According to ML-r²SCAN with HSE06 band edges, VPt on AlGaSb2(110) (remark: this method failed a lab check) has an n-type Schottky barrier of 0.48 eV.
At the ML-r²SCAN with HSE06 band edges level, a Ni3Ge/AlSb (001) Schottky junction (remark: this method failed a lab check) shows an n-type Schottky barrier of 0.96 eV.